* 54ZrO$_2$·33.9SrO·5.8La$_2$O$_3$·6.3TiO$_2$ glass: ML-r²SCAN (remark: a learned potential made the glass) ε$_s$ 19.1